# Neural-network predictions for known or invented materials

With ML-r²SCAN, we obtain for the barium iridium germanide Ba3Ir7Ge2 (space group P-3m1, no. 164) a shear modulus of 45.8 GPa.

With ML-r²SCAN+rVV10, we obtain for the potassium scandium telluride KSc24Te27 (space group C2/m, no. 12) a shear modulus of 31.6 GPa.

Calculations on the cadmium nickel iron oxide CdNiFe4O8 (space group R3m, no. 160) with ML-r²SCAN+U yield a shear modulus of 56 GPa.

Calculations on Li2Mo3Si3O10 (space group P-4, no. 81) with ML-r²SCAN+U yield a shear modulus of 56 GPa.